Caption: ScCuCd unit cell. ML-estimated Debye temperature: 270 kelvin.
Caption: Cs₃Nb₃Si₂O₁₃ unit cell. ML-estimated bulk modulus: 80 gigapascals.